Note: every value here is a machine-learned estimate of the named method's result; none was calculated or measured. Some random noise has been added.

The value we adopt for the ML-r2SCAN bulk-to-interface transfer energy (dopant energy at the best interface site minus that in the semiconductor) of Sb at a site normally held by Si at an interface site in the Mo3Si/Si(111) stack (remark: an idealized interface) is -0.2 eV.
For Au at an interstitial site at the interface of Nb3Ge on SiGe(110) (remark: an idealized interface), we find the ML-r2SCAN dopant segregation energy to be -2.5 eV.
The ML-r2SCAN number for the segregation energy (best interface site versus semiconductor bulk, negative values favour pile-up) of one S atom in place of a host Ge atom at the interface between ScPd (relaxed from COD 1523179) and Ge(001) (remark: an idealized interface) is about -3.47 eV.
Estimated segregation energy (energy change on moving the dopant from inside the semiconductor to its most stable interface site) for Bi on a host lattice site at the interface of SiGe(001) with an overlayer of amorphous Hf0.9Si0.1O1.45N0.36 (remark: an idealized interface; a learned potential made the glass) (ML-r2SCAN): -0.6 eV.
Checked the ML-r2SCAN interface segregation energy (referenced to the dopant inside the semiconductor, negative if the best interface site attracts it) for substitutional P at the interface of SrSi on Ge(001) (remark: an idealized interface) and got -1.4 eV.
For reference, the ML-r2SCAN bulk-to-interface transfer energy (dopant energy at the best interface site minus that in the semiconductor) for one Fe atom in an interstitial position sitting between the Sr5Ge3 film and the SiGe(001) surface (remark: an idealized interface) is -1.4 eV.
In ML-r2SCAN, the solute segregation energy (energy with the dopant at its preferred interface site less that with it in the semiconductor) associated with substitutional In at the interface between CuAl2 and Ge(110) (remark: an idealized interface) is -0.97 eV.
Method: ML-r2SCAN; property: dopant segregation energy; structure: substitutional Sb at the interface between IrO2 and Si(110) (remark: an idealized interface); value: -0.9 eV.
